Properties predicted by machine learning

When an amorphous SiO2–HfO2 dielectric stack whose indium oxide interlayer contains 10.9×10¹⁴ cations per square centimetre is calculated with ML-r²SCAN (remark: a learned potential made the glass; this method failed a lab check; the HfO2 is largely crystalline), the Vth change is -0.168 V.

We ran ML-r²SCAN on a (11-22)-oriented SrNb4O11 surface in P6322 and found that its E_vac − E_VBM is 6.92 eV.

When Na2ScPuTe4 in P2/m is calculated with ML-r2SCAN+rVV10, the electron band mass is 10.3 m_0.

We ran ML-r²SCAN on a (001)-oriented Li5Ga2Si surface in P4mm and found that its E_vac − E_F is 3.08 eV.

We ran ML-r²SCAN on a (210)-oriented Ti2TcGa surface in Fm-3m and found that its E_vac − E_F is 4.00 eV.

When amorphous Si0.46Al0.3Sr0.24O1.61 is calculated with an ML model of a learned potential, the density is 2.99 g/cm³.

We ran ML-r²SCAN on P solute in Ni at 550 K and found that its grain boundary segregation free energy is -1.05 eV.

We ran ML-r²SCAN on RuSn4Hf3O12 in I-42d and found that its E_form is -2.40 eV atom⁻¹.

We ran ML-HSE on Li4HfI2O3 in I4/mmm and found that its estimated E_gap is 4.54 eV.

We ran ML-r²SCAN on a (100)-oriented GeC surface in F-43m and found that its E_vac − E_VBM is 5.19 eV.

We ran ML-r2SCAN, quasi-harmonic to first order on Mg4In3Sn2 in P-1 and found that its direction-averaged linear expansion coefficient α_L(300 K) computed with the r2SCAN functional is 22.7 10⁻⁶/K.

When a (021)-oriented SrPdBi2 surface in Cmcm is calculated with ML-r²SCAN, the surface energy per unit area is 0.50 J/m².

We ran ML-r²SCAN on the (101) surface of Ni4Pt5 in I4/mmm and found that its E_vac − E_F is 4.83 eV.

We ran ML-r²SCAN on La5Y10Cr2CuS12 in Immm and found that its plasma frequency is 2.11 eV.

When a cubic lanthanum antimonide (100)/cubic tantalum carbide (100) junction is calculated with ML-r2SCAN+rVV10 (remark: this method failed a lab check), the ideal work of separation (W_sep) is 1.10 J/m².

We ran ML-r2SCAN+rVV10 on BaPt2Si4 in I4/mmm and found that its shear elastic modulus is 46.6 GPa.

When the Ni3Sn4–CdZnTe2(001) interface is calculated with ML-r2SCAN with HSE06 band edges (remark: this method failed a lab check), the electron barrier height is 0.70 eV.

We ran ML-r²SCAN on crystalline TaTc on amorphous ZrO2 (remark: a learned potential made the glass; this method failed a lab check) and found that its EWF is 3.88 eV.

When the alumina/crystalline Ti3Cd interface is calculated with ML-r²SCAN (remark: a learned potential made the glass), the work of separation W_sep without relaxation is 3.23 J/m².

We ran ML-r²SCAN on Cu4OF6 in P42/nmc and found that its electron band mass is 7.8 m_0.

We ran ML-r²SCAN on Sr3Mg7In4GaFe2 in C2/m and found that its plasma frequency is 2.47 eV.

We ran ML-r2SCAN+rVV10 on a tetragonal magnesium fluoride (100)/body-centered cubic vanadium(110) junction (remark: this method failed a lab check) and found that its ideal work of separation (W_sep) is 1.44 J/m².

When amorphous Sr0.57Ba0.43Ox is calculated with ML-r2SCAN+rVV10 (remark: a learned potential made the glass), the ΔE_f is -2.75 eV atom⁻¹.

When a hexagonal close-packed lutetium(0001)/hexagonal gallium nitride (0001)A junction is calculated with ML-r2SCAN+rVV10 (remark: this method failed a lab check), the ideal work of separation (W_sep) is 4.32 J/m².